Surrogate-model predictions

The first-neighbour pair formed by an extra Co atom between lattice sites and B on the Hf sublattice in monoclinic HfO2 in P21/c was studied in ML-estimated HSE06 (remark: shallow levels aren't counted), where its energy of the +1/0 transition above the valence band top equals 3.1 eV. A complex of Si replacing a C atom and a Co atom at an interstitial site in diamond was studied in ML-HSE06 (remark: shallow levels aren't counted), where its transition level above valence band (+1/0) equals 3.83 eV. Within ML-predicted HSE06, a complex of In replacing a Hf atom and Si at a Zr site in Hf0.5Zr0.5O2 in hafnia's polar orthorhombic form, with Hf and Zr in alternate (001) planes (remark: shallow levels aren't counted) is found to have a location of ε(+1/0) above the valence band edge of 0.68 eV. A nearest-neighbor pair of a V_Mo vacancy and Mg on the Mo site in bulk 2H-MoS2 was studied in estimated HSE06 (remark: shallow levels aren't counted), where its thermodynamic 0/-1 level above the valence band equals 0.28 eV. The Te-on-N substitution as a nearest neighbour of Li at a site normally held by Al in wurtzite AlN was studied in surrogate HSE06 (remark: shallow levels aren't counted), where its transition level above valence band (+1/0) equals 1.91 eV. A complex of Ta at a site normally held by Zn and C at a site normally held by O at nearest-neighbour separation in wurtzite ZnO was studied in ML-HSE06 (remark: shallow levels aren't counted), where its position of the +3/+2 level above the VBM equals 0.47 eV. Within estimated HSE06, the nearest-neighbour pair of N substituting for O and a single Ge atom replacing Si in orthorhombic Si2N2O (remark: shallow levels aren't counted) is found to have a thermodynamic charge transition level (+1/0) from the valence band of 0.24 eV. In on the Al site paired with Y on the Al site in sapphire (Al2O3) was studied in ML-estimated HSE06 (remark: shallow levels aren't counted), where its ε(+1/0) − E_V equals 0.51 eV. A complex of a S atom occupying an O site and a Cl atom at an interstitial site in monoclinic ZrO2 was studied in surrogate HSE06 (remark: shallow levels aren't counted), where its 0/-1 ionization level above the VBM equals 3.61 eV. Within estimated HSE06, the Ca_Ga-C_i pair in hexagonal GaN (remark: shallow levels aren't counted) is found to have a +1/0 level, VBM-referenced of 1.73 eV. Within ML-HSE06, the Be_Si-Be_Si complex in β-Si3N4 in P63/m (remark: shallow levels aren't counted) is found to have a E(+1/0) − E_VBM of 0.12 eV. The 1NN complex of the Be_i defect with Be at an interstitial site in zinc-blende ZnS was studied in estimated HSE06 (remark: shallow levels aren't counted), where its +4/+2 ionization level above the VBM equals 1.24 eV. Within estimated HSE06, the F-on-O substitution as a nearest neighbour of the Cr interstitial in alpha-quartz SiO2 in P3221 (remark: shallow levels aren't counted) is found to have a +1/0 charge-state transition energy above the VBM of 4.99 eV. Titanium at a gallium site beside phosphorus replacing an oxygen atom in InGaZnO4 in P2/m (an ordered alloy) was studied in estimated HSE06 (remark: shallow levels aren't counted), where its +2/0 charge-state transition energy above the VBM equals 1.65 eV. Within ML-HSE06, C substituting for O with Mn on the Y sublattice as its nearest neighbour in bixbyite Y2O3 (remark: shallow levels aren't counted) is found to have a location of ε(+1/0) above the valence band edge of 3.46 eV. Within estimated HSE06, the nearest-neighbour configuration of one Ti atom in place of a host La atom and C at a site normally held by La in rhombohedral LaAlO3 (remark: shallow levels aren't counted) is found to have a (-3/-4) level measured from the valence band maximum of 4.5 eV. The Fe_C-F_i complex in 3C-SiC was studied in ML-predicted HSE06 (remark: shallow levels aren't counted), where its energy of the 0/-1 transition above the valence band top equals 1.81 eV. Within estimated HSE06, a C_i interstitial next to a Ni_i interstitial in cuprite Cu2O (remark: shallow levels aren't counted) is found to have an energy of the 0/-1 transition above the valence band top of 1.48 eV. Within estimated HSE06, the C-on-Ce substitution adjacent to the Si-on-Ce substitution in cubic CeO2 (remark: shallow levels aren't counted) is found to have a thermodynamic +3/+2 level above the valence band of 0.63 eV. Within ML-predicted HSE06, the first-neighbour pair formed by a single La atom replacing In and the C_i defect in bixbyite In2O3 in Ia-3 (remark: shallow levels aren't counted) is found to have a transition level above valence band (+1/0) of 2.42 eV. A Cr_i interstitial beside a Pd_Si substitution in diamond cubic Si in Fd-3m was studied in surrogate HSE06 (remark: shallow levels aren't counted), where its energy of the +1/0 transition above the valence band top equals 0.36 eV. Within ML-estimated HSE06, the nearest-neighbour configuration of a single B vacancy and the Mn interstitial in cubic BAs (remark: shallow levels aren't counted) is found to have a ε(0/-1) above the valence band maximum of 0.62 eV. Within ML-estimated HSE06, a complex of P at a Hf site and a Ni interstitial in hafnon, HfSiO4 (remark: shallow levels aren't counted) is found to have a thermodynamic charge transition level (+3/+2) from the valence band of 2.05 eV. Within surrogate HSE06, Bi on Ge's site next to Te on Ge's site in diamond-cubic Ge in Fd-3m (remark: shallow levels aren't counted) is found to have a +3/+1 level, VBM-referenced of 0.24 eV.